These calculated values have been blurred a little, so none is exact.

In this work, the valence band offset of GaN with respect to In0.0625Al0.5Ga0.4375N for GaN/In0.0625Al0.5Ga0.4375N on GaN(0001) (remark: this method failed a lab check: barrier for holes) at the approximate HSE06 + SOC level is about 0.2 eV.
In the case of the AlAs0.4375P0.5625–Al0.0625Ga0.9375As0.6875P0.3125 heterointerface, pseudomorphic on GaAs(001), the valence band offset of AlAs0.4375P0.5625 with respect to Al0.0625Ga0.9375As0.6875P0.3125 from approximate HSE06 + SOC is about -0.81 eV.
What does approximate HSE06 + SOC give for the valence band offset of Al0.375Ga0.625As with respect to In0.125Ga0.875As of the Al0.375Ga0.625As–In0.125Ga0.875As heterointerface, pseudomorphic on GaAs(110)? about -0.36 eV.
We consider the Sr0.5Ca0.5ZrO3–La0.5Y0.5InO3 heterointerface, pseudomorphic on LaScO3(001), for which the approximate dielectric-dependent hybrid + SOC valence band offset of Sr0.5Ca0.5ZrO3 with respect to La0.5Y0.5InO3 is -0.66 eV.
In this work, the valence band offset of ZnS0.25Se0.5625Te0.1875 with respect to Al0.3125Ga0.6875As for ZnS0.25Se0.5625Te0.1875/Al0.3125Ga0.6875As on Ge(110) at the approximate HSE06 + SOC level is -0.47 eV.
With exchange and correlation described by approximate HSE06 + SOC, the valence band offset of In0.6875Al0.3125As0.6875Sb0.3125 with respect to Al0.875Ga0.125As0.1875Sb0.8125 for the In0.6875Al0.3125As0.6875Sb0.3125–Al0.875Ga0.125As0.1875Sb0.8125 heterointerface, pseudomorphic on InAs(001) is about -0.21 eV.
Using approximate HSE06 + SOC, we find that the valence band offset of Si0.4375Ge0.5625 with respect to Si0.0625Ge0.9375 for Si0.4375Ge0.5625/Si0.0625Ge0.9375 on Si0.0625Ge0.9375(001) is about -0.33 eV.
Going by approximate HSE06 + SOC, the valence band offset of Al0.6875Ga0.3125Sb with respect to InAs0.75Sb0.25 for Al0.6875Ga0.3125Sb/InAs0.75Sb0.25 on GaSb(001) should be about 0.04 eV.
Checked the approximate dielectric-dependent hybrid + SOC valence band offset of β-In0.5Ga1.5O3 with respect to β-Al0.5In0.5GaO3 for β-In0.5Ga1.5O3/β-Al0.5In0.5GaO3 on β-Al0.5In0.5GaO3(010) (remark: this method failed a lab check: barrier for holes) and got about -0.23 eV.
With approximate HSE06 + SOC, the valence band offset of Zn0.0625Cd0.9375S0.1875Se0.8125 with respect to Hg0.5625Zn0.3125Mg0.125Se for the Zn0.0625Cd0.9375S0.1875Se0.8125–Hg0.5625Zn0.3125Mg0.125Se heterointerface, pseudomorphic on GaSb(001) is -0.18 eV.
For the In0.25Ga0.75P0.375Sb0.625–InAs0.5P0.5 heterointerface, pseudomorphic on InP(001), the valence band offset of In0.25Ga0.75P0.375Sb0.625 with respect to InAs0.5P0.5 expected from approximate HSE06 + SOC is about 0.5 eV.
Approximate dielectric-dependent hybrid + SOC valence band offset of Sr0.5Pb0.5Zr0.25Hf0.75O3 with respect to BiScO3 for the Sr0.5Pb0.5Zr0.25Hf0.75O3–BiScO3 heterointerface, pseudomorphic on LaInO3(001): 0.05 eV.
Estimated valence band offset of InAs0.5Sb0.5 with respect to In0.4375Ga0.5625Sb for the InAs0.5Sb0.5–In0.4375Ga0.5625Sb heterointerface, pseudomorphic on In0.4375Ga0.5625Sb(001) (approximate HSE06 + SOC): about -0.2 eV.
The approximate HSE06 + SOC number for the valence band offset of In0.3125Al0.6875N with respect to In0.125Al0.875N of the In0.3125Al0.6875N–In0.125Al0.875N heterointerface, pseudomorphic on GaN(0001) (remark: this method failed a lab check: barrier for holes) is about 0.36 eV.
This section concerns the GaAs–AlAs0.75Sb0.25 heterointerface, pseudomorphic on GaAs(001), whose valence band offset of GaAs with respect to AlAs0.75Sb0.25 in approximate HSE06 + SOC is 0.0 eV.
We report the approximate HSE06 + SOC valence band offset of In0.0625Al0.9375N with respect to Al0.4375Ga0.5625N for the In0.0625Al0.9375N–Al0.4375Ga0.5625N heterointerface, pseudomorphic on GaN(0001) (remark: this method failed a lab check: barrier for holes) as -0.42 eV.
Applied to the LaAl0.5Sc0.5O3–KNb0.75Sb0.25O3 heterointerface, pseudomorphic on LaAl0.5Sc0.5O3(001), approximate dielectric-dependent hybrid + SOC gives the valence band offset of LaAl0.5Sc0.5O3 with respect to KNb0.75Sb0.25O3 as about 0.42 eV.
